Neural-network predictions for materials that may not exist (not first-principles results).

Hf3TaY2 (P4/mmm) was studied in ML-r2SCAN meta-GGA, where its bulk modulus equals 78 GPa.
Within ML-r2SCAN meta-GGA, a neutral N vacancy in trigonal Ga₂N (P-3m1) is found to have a total magnetic moment change ΔM upon vacancy formation of -0.002 μ_B.